Estimated by a model fitted to DFT

A complex of an As atom occupying an In site and an extra, interstitial H atom in zinc-blende InP was studied in ML-predicted HSE06, where its binding energy with pair and constituents neutral equals 1.25 eV.
Within surrogate HSE06, Ag on Si's site next to interstitial Co in silicon is found to have a complex binding energy, Ag_Si(-1) + Co_i(+1) → Ag_Si–Co_i(0) of 1.1 eV.
Within estimated HSE06, Fe occupying one W site adjacent to one C atom in place of a host Se atom in 2H-WSe2 is found to have a complex binding energy, C_Se(-1) + Fe_W(0) → C_Se–Fe_W(-1) of 0.13 eV.
Within surrogate HSE06, the nearest-neighbour pair of one Li atom in place of a host Mg atom and C on the O sublattice in rock-salt MgO is found to have a binding energy (positive if they attract) (C_O(-2) + Li_Mg(-1) → C_O–Li_Mg(-3)) of -1.04 eV.
Within surrogate HSE06, the In_Ti substitutional defect next to Re occupying one Ti site in tetragonal SrTiO3 is found to have a binding energy with pair and constituents neutral of 2.57 eV.
N occupying one O site next to Sc occupying one Si site in α-quartz SiO2 was studied in estimated HSE06, where its pair binding energy (N_O(+1) + Sc_Si(+1) → N_O–Sc_Si(+2)) equals 2.99 eV.
A defect pair of Ti on the Si site and vanadium on the Si site in 4H-SiC [No. 186] was studied in ML-predicted DFT-HSE06, where its pairing energy (neutral defects, positive if bound) equals 0.21 eV.
Within surrogate HSE06, lithium substituting for germanium next to an extra, interstitial oxygen atom in germanium is found to have a neutral-state association energy of 1.18 eV.
A sodium atom at an interstitial site beside a nitrogen atom at an interstitial site in rutile TiO2 was studied in surrogate HSE06, where its binding energy with the Fermi level at the host's own trapped hole's level equals -0.16 eV.
Within ML-HSE06, the first-neighbour pair formed by a single Si atom replacing Be and a single N interstitial in alpha-BeO is found to have a binding energy (Fermi level at mid-gap) of 2.55 eV.
The V_Si-Fe_i complex in SiGe, ordered as zinc blende (the real alloy is random) was studied in ML-predicted HSE06, where its binding energy when E_F lies at the valence band's top equals 0.94 eV.
The B_Hf-F_O pair in monoclinic HfO2 was studied in estimated HSE06, where its binding energy (Fermi level at the host's own trapped hole's level) equals 0.2 eV.